Estimates, from a fitted model

For each compound: ML-estimated enthalpy of formation ΔH_f [eV/atom]; ML-estimated bulk modulus B [GPa]; ML-estimated volume per atom [Å³/atom]; ML-estimated melting point [kelvins]; ML-estimated Young's modulus [gigapascals]
GdGa1.03Zn1.97 is -0.49, 74, 18.9, 1214, 104
NbFeGa1.25Au3.75 is -0.13, 160, 16.0, 1161, 128
TaSF9 [R3] is -2.53, 10, 15.3, 308, 15.5
Sm2HoIO4 is -3.53, 80, 18.3, 2232, 94
Gd4As3 is -1.45, 75, 25, 2110, 95
Hf3Fe is -0.17, 120, 19.3, 1753, 134
Ba2SnCl8 is -2.15, 21, 29, 833, 26.8
Nb2Ni is -0.15, 200, 15.6, 1752, 198
CeZr2O6 [C2/m] is -3.73, 160, 12.7, 2272, 200
Mo1.55Pt2.45 is -0.29, 280, 15.0, 2108, 349
CoAu is 0.10, 170, 14.1, 1388, 145
La3Ta3O14 [C2] is -3.42, 140, 13.6, 2062, 165
FeI is -0.27, 22, 26, 922, 30.7
SnPd2Se6 is -0.34, 38, 23, 947, 49.4
AlIn2Rh9 is -0.33, 210, 14.7, 1709, 205
LuO is -3.09, 170, 13.1, 2809, 231
Al1.56NbCu0.44 is -0.47, 160, 15.4, 1824, 262
Sc(AlH4)3 is -0.11, 21, 11.1, 587, 43.7
Tb4Si3Se12 is -1.38, 50, 25, 1411, 60
SeBr2 is -0.21, 10, 33, 384, 15.1
ordered LaW1.5Mo0.5O6 is -2.64, 120, 13.1, 1645, 143
Dy2Se3 is -2.10, 71, 25, 1923, 83
Rb7Te4 is -1.16, 15, 44, 1059, 18.8
In2F is -1.16, 39, 21, 583, 35.9